1. a-YPbOxNy (Y:Pb = 58:42, O:N = 92:8): ML-DFT-r2SCAN (remark: a learned potential made the glass) static dielectric constant ε0 19.6
2. a-Ge0.58Ga0.42O1.79: ML-DFT-r2SCAN (remark: a learned potential made the glass) static dielectric constant ε0 8.5
3. amorphous Hf74Si19Sr7 oxide: ML-DFT-r2SCAN (remark: a learned potential made the glass) static dielectric constant ε0 14.8
4. a-P0.55Si0.45O2.275: ML-DFT-r2SCAN (remark: a learned potential made the glass) static dielectric constant ε0 4.45
5. a-Ge0.18Si0.39Te0.25Se0.18: ML-DFT-r2SCAN (remark: a learned potential made the glass) static dielectric constant ε0 13.4
6. a-GeAlGaNbOxNy (Ge:Al:Ga:Nb = 48:24:22:6, O:N = 78:22): ML-DFT-r2SCAN (remark: a learned potential made the glass) static dielectric constant ε0 10.2
7. a-La0.47Nb0.36Hf0.17O1.945: ML-DFT-r2SCAN (remark: a learned potential made the glass) static dielectric constant ε0 22.5
8. amorphous Ga55La6Se39: ML-DFT-r2SCAN (remark: a learned potential made the glass) static dielectric constant ε0 17.5
9. a-P0.39Mg0.31Ta0.3O2.035: ML-DFT-r2SCAN (remark: a learned potential made the glass) static dielectric constant ε0 9.1
10. a-B0.56Ge0.44O1.72: ML-DFT-r2SCAN (remark: a learned potential made the glass) static dielectric constant ε0 4.43
11. a-Ta0.66Hf0.22Zn0.07Nb0.05O2.285: ML-DFT-r2SCAN (remark: a learned potential made the glass) static dielectric constant ε0 18.6
12. a-Zn0.54W0.27La0.19O1.635: ML-DFT-r2SCAN (remark: a learned potential made the glass) static dielectric constant ε0 15.7
13. a-Zn0.79Al0.1Ge0.08W0.03O1.19: ML-DFT-r2SCAN (remark: a learned potential made the glass) static dielectric constant ε0 12.1
14. a-Ta0.86Ga0.09W0.05O2.435: ML-DFT-r2SCAN (remark: a learned potential made the glass) static dielectric constant ε0 17.3
15. a-Hf0.51Ta0.49O2.245: ML-DFT-r2SCAN (remark: a learned potential made the glass) static dielectric constant ε0 18.6
16. a-Zn0.79In0.17Sn0.04O1.12: ML-DFT-r2SCAN (remark: a learned potential made the glass) static dielectric constant ε0 13.3
17. amorphous La58Ta42 oxide: ML-DFT-r2SCAN (remark: a learned potential made the glass) static dielectric constant ε0 21.8
18. a-PBOxNy (P:B = 77:23, O:N = 40:60): ML-DFT-r2SCAN (remark: a learned potential made the glass) static dielectric constant ε0 6.67
19. a-B0.61Zn0.24Ba0.15O1.305: ML-DFT-r2SCAN (remark: a learned potential made the glass) static dielectric constant ε0 7.9
20. a-In0.48Sn0.34Ga0.18O1.67: ML-DFT-r2SCAN (remark: a learned potential made the glass) static dielectric constant ε0 15.0
21. a-AlSiYOxNy (Al:Si:Y = 60:33:7, O:N = 47:53): ML-DFT-r2SCAN (remark: a learned potential made the glass) static dielectric constant ε0 9.8
22. a-Bi0.47Pb0.34Ta0.19O1.52: ML-DFT-r2SCAN (remark: a learned potential made the glass) static dielectric constant ε0 23.7
23. a-Si–B–C–H (12 at.% Si, 53 at.% B, 12 at.% C and 23 at.% H, mass density 1.914 g cm⁻³): ML-DFT-r2SCAN (remark: a learned potential made the glass) static dielectric constant ε0 11.2
24. a-Hf0.71Ta0.13Ti0.11Mg0.05O2.015: ML-DFT-r2SCAN (remark: a learned potential made the glass) static dielectric constant ε0 19.8
25. a-Pb0.96La0.04O1.02: ML-DFT-r2SCAN (remark: a learned potential made the glass) static dielectric constant ε0 19.2
26. amorphous Ge33Sb9Se58: ML-DFT-r2SCAN (remark: a learned potential made the glass) static dielectric constant ε0 16.1
27. a-Si0.4Se0.33S0.27: ML-DFT-r2SCAN (remark: a learned potential made the glass) static dielectric constant ε0 5.99
28. a-Hf0.82Ga0.13Si0.05O1.935: ML-DFT-r2SCAN (remark: a learned potential made the glass) static dielectric constant ε0 17.2
29. amorphous Si58Al32P10 oxide: ML-DFT-r2SCAN (remark: a learned potential made the glass) static dielectric constant ε0 4.58
30. amorphous Al65Hf22Si13 oxynitride with 46% N: ML-DFT-r2SCAN (remark: a learned potential made the glass) static dielectric constant ε0 12.1
31. amorphous La49Mg19Ba17Zr15 oxynitride with 16% N: ML-DFT-r2SCAN (remark: a learned potential made the glass) static dielectric constant ε0 22.3
32. a-Ti0.54Si0.34Ta0.12O2.06: ML-DFT-r2SCAN (remark: a learned potential made the glass) static dielectric constant ε0 13.3